Values estimated by a neural network for real and hypothetical materials (not simulated directly).

[ML-r2SCAN+rVV10] CoSi2 (110)–1L-BiOCl interface: ideal work of separation (unrelaxed) = 0.27 J/m2
[ML-r2SCAN+rVV10] Re (10-10)–1L-SnS2 interface: ideal work of separation (unrelaxed) = 7.59 J/m2
[ML-r2SCAN+rVV10] Zr (10-10)–1L-PtS2 interface: ideal work of separation (unrelaxed) = 6.50 J/m2
[ML-r2SCAN+rVV10] Ag (111)–1L-WSSe (Se side down) interface: ideal work of separation (unrelaxed) = 0.61 J/m2
[ML-r2SCAN+rVV10] Ag (100)–1L-GeS interface: ideal work of separation (unrelaxed) = 0.82 J/m2
[ML-r2SCAN+rVV10] ZrSiSe–1L-SnSe interface: ideal work of separation (unrelaxed) = 0.38 J/m2
[ML-r2SCAN+rVV10] Au (111)–1L-α-In2Se3 (octahedral In down) interface: ideal work of separation (unrelaxed) = 0.72 J/m2
[ML-r2SCAN+rVV10] monolayer ZrSe2 on Ta(111): ideal work of separation (unrelaxed) = 2.25 J/m2
[ML-r2SCAN+rVV10] ZrN (100)–1L-PtSe2 interface: ideal work of separation (unrelaxed) = 1.64 J/m2
[ML-r2SCAN+rVV10] Bi (0001)–1L-h-BN interface: ideal work of separation (unrelaxed) = 0.23 J/m2
[ML-r2SCAN+rVV10] monolayer PtTe2 on Td-MoTe2: ideal work of separation (unrelaxed) = 0.28 J/m2
[ML-r2SCAN+rVV10] Zn (0001)–1L-α-In2Se3 (octahedral In down) interface: ideal work of separation (unrelaxed) = 0.53 J/m2
[ML-r2SCAN+rVV10] monolayer MoSe2 on RuO2(110): ideal work of separation (unrelaxed) = 0.42 J/m2
[ML-r2SCAN+rVV10] Cu (100)–1L-ZrSe2 interface: ideal work of separation (unrelaxed) = 1.08 J/m2
[ML-r2SCAN+rVV10] Fe (110)–1L-GaTe interface: ideal work of separation (unrelaxed) = 1.20 J/m2
[ML-r2SCAN+rVV10] Ta2Se–1L-MoSe2 interface: ideal work of separation (unrelaxed) = 0.35 J/m2
[ML-r2SCAN+rVV10] Ti3C2Cl2–1L-SnSe2 interface: ideal work of separation (unrelaxed) = 0.23 J/m2
[ML-r2SCAN+rVV10] Mo (110)–1L-BiOCl interface: ideal work of separation (unrelaxed) = 0.89 J/m2
[ML-r2SCAN+rVV10] 1T-TaS2–1L-PtS2 interface: ideal work of separation (unrelaxed) = 0.28 J/m2
[ML-r2SCAN+rVV10] Td-MoTe2–1L-GaTe interface: ideal work of separation (unrelaxed) = 0.22 J/m2
[ML-r2SCAN+rVV10] Cu (111)–1L-WSi2N4 interface: ideal work of separation (unrelaxed) = 0.45 J/m2
[ML-r2SCAN+rVV10] Cd (0001)–1L-GaSe interface: ideal work of separation (unrelaxed) = 0.34 J/m2
[ML-r2SCAN+rVV10] Bi (01-12)–1L-MoSe2 interface: ideal work of separation (unrelaxed) = 0.36 J/m2
[ML-r2SCAN+rVV10] Td-WTe2–1L-PdSe2 interface: ideal work of separation (unrelaxed) = 0.28 J/m2